ML estimates (not calculations)

Compound, Space group, System, Functional, Remark, Result
orthorhombic Li4BaAl2P4, Immm, (1 0 5)-oriented surface, ML-r²SCAN, -, valence band maximum below the vacuum level 3.86 eV
trigonal Cd3Hf4Ta4O21, P3c1, temperature: 300, ML-r²SCAN, -, "lattice contribution to the thermal conductivity at 300 K (directional average, single isotope per element, r2SCAN + BTE) 1.73 W m⁻¹ K⁻¹"
amorphous Nd0.6Ga0.4O0.91N0.39 gate dielectric on MoTe2 monolayer, -, -, ML-r2SCAN with hybrid band edges, a learned potential made the glass; this method failed a lab check; 4f levels left out, Ec(insulator) - Ec(semiconductor) 1.93 eV
monoclinic TlMn3Sc4O12, Cm, -, ML-r2SCAN+U, -, effective mass of electrons 3.0 m₀
Bi2O2Se(101)/Sr3P2O8(0001) interface, -, -, ML-r2SCAN+rVV10, this method failed a lab check, work per unit area to separate the interface into two free surfaces 0.72 J/m^2
amorphous SiO2/HfO2 stack with an oxide layer whose cations are 50% indium and 50% tellurium, -, -, ML-r²SCAN, a learned potential made the glass; this method failed a lab check; the HfO2 is largely crystalline, ΔVth -0.430 V
orthorhombic BaAsO(GaO3), Pnma, "Ba/As site exchange, charge: 0", ML-r²SCAN, -, energy required to interchange two atoms on nearby lattice sites 3.38 eV
a-Zr0.84Ge0.16O2, -, -, ML-r2SCAN+rVV10, a learned potential made the glass, elastic modulus (E) 129 GPa
Ir2CuB2, P-421m, -, ML-r²SCAN, -, shear modulus 82 GPa
GaTe monolayer supported on Pb(110), -, -, ML-r2SCAN+rVV10 with HSE06 band edges, this method failed a lab check, Ec − EF at the interface 0.43 eV
trigonal Ra3ZrSn2O9, P-3m1, -, ML-r²SCAN, without LO-TO splitting, top zone-centre optical mode 741 cm⁻¹
Pa3Rh3Sb4, I-43d, -, ML-r²SCAN, -, bulk elastic modulus 131 GPa
TaRu(101)/Pb2ZrTiO6(110) [perovskite (100)] contact, -, -, ML-r2SCAN+rVV10 with HSE06 band edges, this method failed a lab check, Ec − EF at the interface 0.47 eV
tetragonal La2IrCuS, P4/mmm, -, ML-r²SCAN, -, bulk elastic modulus 85 GPa
RuAl(110) on IrSi(010) (MnP structure), -, -, ML-r2SCAN+rVV10, this method failed a lab check, reversible work per unit area to separate the interface into two free surfaces 4.19 J/m^2
orthorhombic HfTaMnSb, Cmcm, -, ML-r2SCAN+rVV10, -, shear modulus 72 GPa